At the ML-HSE06+SOC level, In0.375Ga0.625As/In0.8125Al0.1875As0.25P0.75 on GaSb(001) (remark: this method failed a lab check) shows a valence band offset of In0.375Ga0.625As with respect to In0.8125Al0.1875As0.25P0.75 of 0.4 eV.